Estimated by a model fitted to DFT

{"compound": "Mn5Si3-type Y5Si3(10-10)/tetragonal MnO2(110)", "method": "ML-estimated r²SCAN+rVV10", "remark": "this method failed a lab check: work of separation", "separation work [J/m^2]": 3.82}